ScNiGa2 on a germanium(001) substrate by ML-DFT (r2SCAN) → interface energy 0.62 J/m²
Mo3Ga on AlGaSb2(001) by ML-DFT (r2SCAN) → interface energy 1.40 J/m²
Hf2Ga on a cadmium telluride (001) substrate by ML-DFT (r2SCAN) → interface energy 0.33 J/m²
zirconium trialuminide on a SiGe(001) substrate by ML-DFT (r2SCAN) → interface energy 1.02 J/m²
aluminum on a CdZnTe2(110) substrate by ML-DFT (r2SCAN) → interface energy 0.81 J/m²
iridium monosilicide on an InAlAs2(110) substrate by ML-DFT (r2SCAN) → interface energy 1.24 J/m²
Hf2Ga on an InGaAs2(001) substrate by ML-DFT (r2SCAN) → interface energy 0.04 J/m²
AuIn2 on a silicon(001) substrate, with segregated Sb by ML-DFT (r2SCAN) → interface energy 0.86 J/m²
TiCr2 on a beryllium telluride (001) substrate by ML-DFT (r2SCAN) → interface energy 0.89 J/m²
Lu5Si3 on a boron phosphide (110) substrate by ML-DFT (r2SCAN) → interface energy 0.60 J/m²
gadolinium diboride on an aluminum nitride (0001) substrate by ML-DFT (r2SCAN) → interface energy 1.63 J/m²
Hf3Si2 on a 6H-SiC(0001) substrate by ML-DFT (r2SCAN) → interface energy 1.80 J/m²